Surrogate-model predictions (not first-principles results)

When CeNiSn2Pt (space group Cmc21) is calculated with ML-DFT-r2SCAN, the elastic anisotropy index Aᵁ is 0.249.
We ran ML-r2SCAN+rVV10 on melt-quenched amorphous Ag0.09As0.42Se0.49 (remark: a learned potential made the glass) and found that its average CN is 2.9.
We ran ML-r2SCAN+rVV10 with HSE06 band edges on a cubic SiC2N4(110)/orthorhombic AlInN2(010) [wurtzite (10-10)] junction and found that its barrier height for electrons going from AlInN2 to SiC2N4 is 2.21 eV.
When NdRu2Sn2 (space group I4/mmm) is calculated with ML-DFT-r2SCAN, the product of resistivity and electron mean free path along the most favourable axis is 12.1 ×10⁻¹⁶ Ω m².
We ran ML-DFT-r2SCAN on BaGd(CuO4)2 (space group Ama2) and found that its bulk modulus is 80 GPa.
When C2H8Cl3HgN (space group P21/c) is calculated with ML-r2SCAN+rVV10, the C11 is 25 GPa.
When Na3CrO3F3 (space group R3) (at T = 300 K) is calculated with ML-DFT-r2SCAN, the κ_lat (c axis) is 1.49 W m⁻¹ K⁻¹.
We ran ML-DFT-r2SCAN on CuTl2B (space group Cmcm) and found that its total DOS at the Fermi energy is 0.289 per eV per atom.
We ran ML-DFT-r2SCAN on Y5CoTe8 (space group I-4) and found that its κ_ph,min is 0.468 W m⁻¹ K⁻¹.
When Ti4GeSi7 (space group I212121) is calculated with ML-DFT-r2SCAN, the largest gap in the phonon spectrum is 0 1/cm.
When Ca2Ir9Al16 (space group Immm) is calculated with ML-DFT-r2SCAN, the width of the hyperbolic frequency range is 0.000 eV.
We ran ML-DFT-r2SCAN on Sr8Mg3CdAs3P5 (space group Cmc21) and found that its Debye temperature Θ_D based on the mean phonon frequency ⟨ω⟩ is 308 K.
We ran ML-DFT-r2SCAN on YAgS2O8 (space group I-4) and found that its largest effective e_31 of a substrate-clamped film is 0.226 C m⁻².
We ran ML-DFT-r2SCAN on Sc5ZnSb3 (space group P63/mcm) and found that its daylight transmittance of a 10 nm film is 35.6 %.
We ran ML-DFT-r2SCAN on HfTaMoPt (space group P4mm) and found that its C12 is 168 GPa.
We ran ML-DFT-r2SCAN on U2In2Co2Sn5Pd16 (space group Immm) and found that its max. plasma freq. is 3.02 eV.
We ran ML-DFT-r2SCAN on Fe10Cu6Pd14W (space group Fm-3m) and found that its interband imaginary permittivity ε″ at 0.75 eV is 53.
We ran ML-DFT-r2SCAN on La2As4O13 (space group Pna21) and found that its vibrational free energy F_vib at T = 100 K is 70.8 meV atom⁻¹.
We ran ML-DFT-r2SCAN on SrCaTiPtS6 (space group P21/c) and found that its C11 is 93 GPa.
When Cu2MgBaTe4 (space group P-42m) is calculated with ML-r2SCAN+rVV10, the vibrational free energy F_vib at T = 298 K is -58 meV atom⁻¹.
When Hf4Ru3Zn (space group Pmmm) is calculated with ML-DFT-r2SCAN, the interband imaginary permittivity ε″ at 1 eV is 27.2.
We ran ML-r2SCAN+U on LiMg3Ti7PO16 (space group P1) (at T = 300 K) and found that its four-phonon scattering as a percentage of all scattering of heat-carrying phonons is 4.84.
We ran ML-DFT-r2SCAN on Zr2ScPd (space group P1) and found that its max. plasma freq. is 2.07 eV.
We ran ML-r2SCAN+rVV10 on the cubic MgTe2(100)/orthorhombic Ag2SO4(011) interface and found that its shortest film–substrate distance is 2.10 Å.
We ran ML-r2SCAN shifted to the HSE06 gap on RbGaTiO4 (space group Pna21) and found that its n_∞ is 1.70.
We ran ML-DFT-r2SCAN on YSbO4 (space group P63) (at T = 300 K) and found that its frequency at which the normalised accumulated lattice thermal conductivity reaches 50% is 61.8 1/cm.
When La4AsP2N (space group Cmcm) is calculated with ML-r2SCAN+rVV10, the predicted band gap volume deformation potential is 2.48 eV.
We ran ML-DFT-r2SCAN on PdNiIr3 (space group Pnma) and found that its product of resistivity and electron mean free path along the most favourable axis is 7.7 ×10⁻¹⁶ Ω m².
We ran ML-r2SCAN+rVV10 on half-Heusler ScPtBi and found that its total DOS at the Fermi energy is 0.0135 per eV per atom.
We ran ML-DFT-r2SCAN on a neutral Au vacancy defect in Ni3AuSi6 (space group R-3m) (gold chemical potential at its upper limit) and found that its ΔM_net is 0.00 μB.
When C14H12CdBr6O2S2 (space group P21/c) is calculated with ML-r2SCAN+rVV10 shifted to the HSE06 gap, the Abbe no. is 19.0.
When La2MgCoSn (space group P4/mmm) is calculated with ML-DFT-r2SCAN, the daylight transmittance of a 10 nm film is 27.8 %.